Pb2Pa2O7 (P1) by ML-DFT (r2SCAN) => optical dielectric constant calculated with r2SCAN 5.22
Sr4GeBr4 (R3) by ML-r²SCAN+rVV10 => conduction-band effective mass 0.53 m0